Machine-learning estimates, not calculations

formula; system; theory; binding energy for Be_Hf(0) + F_O(+1) → Be_Hf–F_O(+1) [eV]
polar orthorhombic HfO2; F substituting for O and Be occupying one Hf site on neighbouring sites; estimated HSE06; 0.73